At the ML-r2SCAN+rVV10 with HSE06 band edges level, barium-site strontium in BaLaAuSeS2 in Cmcm, orthorhombic (growth conditions giving the lowest defect formation energy) (remark: further charges may be stable) shows a formation energy with the Fermi level at midgap of 0.3 eV.
At the ML-r2SCAN with HSE06 band edges level, interstitial O in ZnAl2O4 in Imma (in the growth that favours it most) (remark: further charges may be stable) shows a formation energy with the Fermi level at midgap of 3.8 eV.
At the ML-r2SCAN with HSE06 band edges level, barium-site potassium in BaTi4O9 (barium tetratitanate) in Pmmn, orthorhombic (growth conditions giving the lowest defect formation energy) (remark: further charges may be stable) shows a formation energy with the Fermi level at midgap of 0.3 eV.
At the ML-r2SCAN+rVV10 with HSE06 band edges level, praseodymium-site magnesium in NaPrTe2 in Fd-3m, cubic (growth conditions giving the lowest defect formation energy) (remark: further charges may be stable) shows a formation energy with the Fermi level at midgap of 0.5 eV.
According to ML-r2SCAN+rVV10 with HSE06 band edges, interstitial Se in Ba4As2Se in Pnma (in the growth that favours it most) (remark: further charges may be stable) has a formation energy with the Fermi level at midgap of 1.4 eV.
At the ML-r2SCAN with HSE06 band edges level, a calcium-on-magnesium antisite in CaMgAs2O7 in P-1, triclinic (growth conditions giving the lowest defect formation energy) (remark: further charges may be stable) shows a formation energy with the Fermi level at midgap of 0.6 eV.
At the ML-r2SCAN with HSE06 band edges level, tin-site vanadium in perovskite calcium stannate (growth conditions giving the lowest defect formation energy) (remark: further charges may be stable) shows a formation energy with the Fermi level at midgap of 0.0 eV.
According to ML-r2SCAN+rVV10 with HSE06 band edges, silver-site strontium in Ag2MgSiTe4 in I-42m, tetragonal (growth conditions giving the lowest defect formation energy) (remark: further charges may be stable) has a formation energy with the Fermi level at midgap of 1.8 eV.
At the ML-r2SCAN with HSE06 band edges level, sulfur-site chlorine in SrMg2S3 in P-3m1, trigonal (growth conditions giving the lowest defect formation energy) (remark: further charges may be stable) shows a formation energy with the Fermi level at midgap of -0.7 eV.
According to ML-r2SCAN with HSE06 band edges, sulfur-site nitrogen in MnScS2 in P3m1, trigonal (growth conditions giving the lowest defect formation energy) (remark: further charges may be stable) has a formation energy with the Fermi level at midgap of 1.2 eV.
At the ML-r2SCAN with HSE06 band edges level, Li on Zn's site in AgZnPS4 in Pna21 (in the growth that favours it most) (remark: further charges may be stable) shows a formation energy with the Fermi level at midgap of -0.4 eV.
At the ML model of the study of a defect (r2SCAN+rVV10, against HSE06's band edges) level, interstitial Na in MgCd3Te4 in P-43m (remark: further charges may be stable) shows a mid-gap defect formation energy in the most favourable chemical-potential limit of 0.2 eV.